Machine-learning estimates, not calculations

According to ML-predicted r2SCAN, Br on interstitial sites, q = -1 in garnet Y3Al5O12 has a hopping barrier for long-range diffusion of 1.06 eV. According to ML-estimated r2SCAN, interstitial Co atoms carrying total charge +2 in θ-Al2O3 has a long-range migration barrier of 0.46 eV. According to surrogate r2SCAN, the -1 state of Br_i in ZnSe (zinc-blende) has a migration barrier of 0.82 eV. At the estimated r2SCAN level, interstitial Si atoms with charge +2 in zinc-blende CdTe shows an activation energy for migration of 0.67 eV. At the ML-r2SCAN level, Cu on interstitial sites carrying total charge -1 in rock-salt MgO shows a migration barrier of 0.79 eV. According to ML-predicted r2SCAN, Ca on the B site paired with a B vacancy, q = -4 in BAs (zinc-blende) has an energy barrier for diffusion (excluding formation) of 3.72 eV. At the surrogate HSE06 level, Zn-site Ti with an adjacent Zn vacancy [-2] in ZnTe (F-43m) (zinc-blende) shows a rate-limiting migration barrier of 1.41 eV. According to ML-r2SCAN, C_Ni + V_Ni complex in NiSi2 (fluorite-type) has a long-range migration barrier of 2.76 eV. According to ML-estimated r2SCAN, Pt_Si bound to a nearest-neighbour Si vacancy in charge state 0 in Si (diamond-cubic) has a migration barrier of 1.45 eV. According to estimated r2SCAN, Se_int in the 0 charge state in wurtzite BeO has a long-range migration barrier of 1.49 eV. At the estimated r2SCAN level, migration of interstitial Sb in CaF2 (Fm-3m) (fluorite-type, charge -1) shows a migration energy of 0.7 eV. According to ML-estimated r2SCAN, Cl on the Si site paired with a Si vacancy in TiSi2 (C54) has a migration barrier of 1.16 eV. According to estimated r2SCAN, the Se_O–V_O complex with charge +2 in Y2O3 (Ia-3) (bixbyite) has a migration enthalpy of 2.14 eV. At the ML-predicted r2SCAN level, S(O) diffusing via V(O), q = +2 in rhombohedral LiTaO3 shows a long-range migration barrier of 2.05 eV. According to ML-estimated r2SCAN, interstitially diffusing P with charge 0 in orthorhombic Si2N2O has a migration barrier of 1.04 eV. According to surrogate r2SCAN, diffusing Fe interstitials, q = +1 in bixbyite In2O3 has an activation energy for migration of 0.64 eV.